compound  symmetry  theory  mean κ_lat at 300 K with no phonon–isotope scattering (r2SCAN phonon BTE) [W/m-K]
monoclinic ordered Cd₀.₅Mg₀.₅GeO₃  #15  ML-r2SCAN  5